Estimates, from a fitted model

Columns: ML-estimated enthalpy of formation [eV/atom]; ML-estimated average volume per atom [Å³]
ThP6, -0.55 20
Pr2ThCd4Ru2, -0.35 23
BaUS4 [Pbcm], -1.81 25
Nb2Th, -0.02 23
NaPuCs2I6, -1.62 46
Sr2AcSF5, -3.90 17.8
U0.05Cr0.95O3 [Ama2], -1.64 15.2
Th4.06Cu0.94Ag, -0.14 27